# Properties predicted by machine learning for possibly hypothetical materials (not first-principles results)

| crystal | symmetry | method | result |
|---|---|---|---|
| rhombohedral barium nickel molybdenum oxide BaNiMo2O8 | #148 | ML-r2SCAN, quasi-harmonic to first order | α$_{V}$/3 at 300 K (r2SCAN) 13.7 ppm/°C |
| Bi$_{7}$Nb$_{7}$SrC$_{3}$ | #6 | ML-r2SCAN | average linear thermal expansion coefficient at 300 K 11.0 ppm/°C |